Estimates from a network trained on simulations for possibly hypothetical materials (not calculations)

With ML-r²SCAN, we obtain for a (100)-oriented cubic antiperovskite Ca₃NSb surface an ionisation energy of 2.25 eV. With ML-r2SCAN+rVV10, we obtain for a (110)-oriented AsNbOs surface (#216) an ionisation energy of 4.13 eV.